Machine-learning estimates for real and hypothetical materials (not first-principles results):

Within ML-r2SCAN with HSE06 band edges, the InAlAs2(001)–YNi interface (remark: this method failed a lab check) is found to have an n-type barrier height of 0.21 eV. a cubic CsBr(110)/cubic PbS(100) stack was studied in ML-r2SCAN+rVV10 (remark: this method failed a lab check), where its work of separation per unit area equals 0.32 J/m2. Within ML-r²SCAN, Cs2Tl3RhC4O12 (Imma) (remark: without LO-TO splitting) is found to have a highest phonon wavenumber at q = 0 (without LO–TO splitting) of 1548 cm-1. non-crystalline Sb61S26Ba13 was studied in ML-r2SCAN with HSE06's shift (remark: a learned potential made the glass; this method failed a lab check), where its predicted optical band gap Eg from the Tauc plot equals 0.68 eV. Within ML-r2SCAN+rVV10, CdBrCl (Pnma) is found to have a CBM effective mass of 0.32 m0. The (310) surface of ErAsO4 (I41/amd) was studied in ML-r²SCAN, where its surface energy per unit area equals 0.95 J/m2. Within an ML model of a dielectric-dependent hybrid with spin–orbit coupling, β-Al0.5In0.5GaO3/β-Al0.5Ga1.5O3 on β-Al0.5Ga1.5O3(−201) (remark: this method failed a lab check) is found to have a valence band step from the second layer to the first layer of 0.48 eV. Zn0.6875Cd0.3125Se/Zn0.75Mg0.25Se0.6875Te0.3125 on GaAs(110) was studied in ML-HSE06 with spin–orbit coupling (remark: this method failed a lab check), where its conduction band step from the first layer to the second layer equals 0.47 eV. Ni2Bi3Te3As6 (P-3m1) was studied in ML-r²SCAN, where its rigidity modulus equals 19.3 GPa. BaMnSeO6(11-20) (P312) (from the bulk band edges) was studied in ML-HSE, where its ionization potential equals 8.02 eV. Within ML-r2SCAN+rVV10, SrBi2Se4 (Pnma) (remark: without LO-TO splitting) is found to have a highest phonon wavenumber at q = 0 (without LO–TO splitting) of 187 cm-1. Within ML-r²SCAN, selenium in copper at 700 K is found to have a ΔG_seg (bulk → GB) of -0.80 eV.